The numbers that follow are not calculations or measurements: all are machine-learned estimates of what the specified method would give. Some random noise has been added.

As for an extra Ni atom between lattice sites at the plane of contact between Y (hcp) and Si(110) (remark: an idealized interface), the segregation energy with ML-r2SCAN comes out at -1.65 eV.
With the ML-HSE06 functional, the interstitial binding energy (relative to the existing neutral cluster and a distant neutral interstitial, positive if bound) for the Zn interstitial added to a complex of one vacancy and four Be on adjoining lattice sites in silicon works out to 2.97 eV.
The entry for Mg occupying one Ge site paired with the N_i defect at nearest-neighbour distance in SiGe, ordered as zinc blende (the real alloy is random) records the ML-HSE06 association energy (energy released on pairing, with all species neutral) as 2.3 eV.
What does ML-r2SCAN give for the interfacial segregation energy of the Lu/SiGe(001) interface with an interstitial Zr atom (remark: an idealized interface)? -1.5 eV.
For an overlayer of W(110) on MgO(110) (rock salt structure) with 1.4e15 atoms/cm² of S at the buried interface (remark: not checked against measurements), we find the ML-r2SCAN interfacial work of separation to be about 0.1 J/m2.
Based on ML-HSE06, the neutral-pair binding energy (positive when the pair is more stable than its separate neutral parts) for the nearest-neighbour pair of the Nb interstitial and an extra Sc atom between lattice sites in orthorhombic Si2N2O is estimated at 1.07 eV.
According to ML-HSE06, the attachment energy (one extra neutral interstitial joining a neutral cluster, positive if bound) for an extra Cu atom between lattice sites added to a single Sb2V defect in Si (Fd-3m) equals 3.4 eV.
Based on ML-HSE06, the binding energy (separated minus paired, all defects neutral) for a complex of the Ge-on-Ga substitution and the Bi-on-As substitution at nearest-neighbour separation in In0.5Ga0.5As, with In and Ga in alternate (001) planes (the real alloy is mostly random) is estimated at 0.14 eV.
The ML-HSE06 value of the association energy (energy released on pairing, with all species neutral) for a single Cl atom replacing Si and one Cu atom in an interstitial position on neighbouring sites in silicon is about 1.1 eV.
If ML-r2SCAN+rVV10 is used for Sr-ended SrVO3(001) (cubic perovskite structure) covered first with 12.3 Cl atoms per square nanometre and then with Ga(010) (remark: this method has passed no lab check, and failed one on pairs that react), the resulting work of separation (relaxed, with the impurity staying on whichever surface gives the lower energy) is 0.9 J/m2.
According to ML-HSE06, the complex binding energy (sum of the two neutral formation energies minus that of the neutral pair) for a single In vacancy next to Si at a site normally held by Ga in crystalline InGaZnO4, with Ga and Zn ordered in rows equals about 3.1 eV.
